Formula	Symmetry	System	Theory	Remark	Result
triclinic NaO6ReSi	P-1	-	ML-r2SCAN meta-GGA	-	mean lattice thermal conductivity with one isotope of each element at 300 K by the Boltzmann equation in r2SCAN 1.36 W/(m K)
amorphous Sb10Ge15Te75	-	-	ML-r2SCAN+D3	a learned potential made the glass	formation energy 0.06 eV/atom
BaHf0.75Ti0.25O3/AgNbO3 on GdLuO3(001)	-	-	an ML model of a dielectric-dependent hybrid + spin-orbit coupling	this method failed a lab check	hole barrier from the first layer into the second -0.93 eV
monoclinic O6ScV2Zr(11-2) surface	C2/c	-	ML-r2SCAN meta-GGA	-	surface energy 1.41 J/m2
monoclinic NiO10Ti3V	Pm	-	ML-r2SCAN+U	without LO-TO splitting	top optical phonon 882 cm-1
triclinic As4HK5Ni3S16	P1	-	ML-r2SCAN+U	-	bulk modulus 17.7 GPa
beta-Cl4Th	-	substitutional cobalt impurity at the thorium site (CoTh), under the most favorable growth conditions for the defect	ML-r2SCAN+rVV10 with HSE06 band edges	further charges may be stable	formation energy with Fermi level in mid gap 1.44 eV
PbCa4Te3	Pm-3m	neutral Te vacancy, Te-rich	ML-r2SCAN+rVV10	-	defect formation energy 4.26 eV
MgBePtO4	Pnma	-	ML-HSE06 hybrid DFT	-	predicted band gap 3.61 eV
Ba0.5Pb0.5SnO3/Sr0.5Pb0.5ZrO3 heterostructure on PbZrO3(001)	-	-	an ML model of a dielectric-dependent hybrid + spin-orbit coupling	this method failed a lab check	hole barrier from the first layer into the second -0.84 eV
rhombohedral Ca2Mg7	R-3m	-	ML-r2SCAN meta-GGA	-	plasma frequency 4.27 eV
triclinic Rb2SeSi2Te5Tl2	P1	selenium vacancy (VSe)	ML-DD-RSH-CAM	further charges may be stable	transition level above valence band (+1/0) 0.51 eV